ML estimates for possibly hypothetical materials (not simulated directly).

- hexagonal RbBrF₂ [P6₃/mmc, No. 194]: ML-HSE predicted band gap 4.44 eV
- Ca23NiHf4O32 [Cmmm]: ML-HSE predicted band gap 4.90 eV
- cubic NaSr₇O₇F [P2₁3, No. 198]: ML-GW (G₀W₀@r2SCAN) predicted band gap 5.72 eV
- monoclinic manganese cobalt arsenide MnCo₂As [Cm, No. 8]: ML-HSE predicted band gap 0.00 eV
- tetragonal ZnGa₂GeAs₄ [I4̄2m, No. 121]: ML-HSE predicted band gap 1.20 eV
- monoclinic Mg₂(SO₄)S [C2/m, No. 12]: ML-HSE predicted band gap 4.63 eV
- trigonal calcium beryllium zinc nitride CaBeZnN₂ [P3m1, No. 156]: ML-HSE predicted band gap 2.82 eV
- Si5B6 [R-3c]: ML-HSE predicted band gap 1.09 eV
- monoclinic Na₃SiSbSe₆ [Cm, No. 8]: ML-HSE06+D3 predicted band gap 2.24 eV
- hexagonal magnesium ruthenium nitride Mg₃RuN₃ [P6₃/mmc, No. 194]: ML-HSE predicted band gap 0.43 eV
- orthorhombic strontium zirconium oxide Sr₅Zr₃O₁₁ [Pbca, No. 61]: ML-G0W0 with spin-orbit coupling predicted band gap 5.94 eV
- tetragonal zinc beryllium telluride Zn₃BeTe₄ [I4̄2m, No. 121]: ML-DD-r2SCANH with spin-orbit coupling predicted band gap 2.78 eV
- tetragonal EuBi₂O₄Cl [P4/mmm, No. 123]: ML-HSE predicted band gap 2.64 eV
- CsNaHfTeS2 [C2/c]: ML-HSE predicted band gap 2.23 eV
- orthorhombic thorium molybdenum oxide ThMo₂O₆ [Pnma, No. 62]: ML-HSE predicted band gap 1.25 eV
- trigonal Sr₂CaH₂₀C₂₆N₈ [P3̄m1, No. 164]: ML-DD-RSH-CAM predicted band gap 5.12 eV
- orthorhombic tungsten molybdenum oxide WMo₂O₆ [Cmcm, No. 63]: ML-DD-RSH-CAM with spin-orbit coupling predicted band gap 1.26 eV
- monoclinic sodium thallium telluride NaTl₃Te₂ [C2/m, No. 12]: ML-HSE predicted band gap 0.88 eV
- rhombohedral ordered GeSe₀.₈S₀.₂ [R3m, No. 160]: ML-HSE predicted band gap 0.54 eV
- tetragonal cadmium gallium mercury sulfide CdGa₆Hg₂S₁₂ [I4̄, No. 82]: ML-HSE predicted band gap 2.74 eV
- triclinic Bi₄Sb₂O₁₁ [P1̄, No. 2]: an ML model of an optimally tuned hybrid with spin-orbit coupling predicted band gap 4.05 eV
- Sr7AgMn5Ti3O24 [Cm]: ML-HSE predicted band gap 1.57 eV
- monoclinic O₆Sb₁₀ClN₃ [C2/c, No. 15]: ML-HSE predicted band gap 1.12 eV
- orthorhombic ordered AlGe₀.₅Si₀.₅AsO₆ [Cmm2, No. 35]: ML-HSE predicted band gap 4.19 eV